Estimates, from a fitted model

# ML-estimated Debye θ [K]; ML-estimated Young's modulus [gigapascals]
ordered Ba2Mg0.5Zn0.5Sb2: 190 48.3
InNb5Sn2: 300 184
Ag2BaS2Se2Sn: 170 38.6
FIr2P2: 320 178
CaRhSi3: 370 116
R-3 Pd2Sr3: 180 36.8
Mg17Nd2: 350 60
Ba2FeS6Se: 230 39.4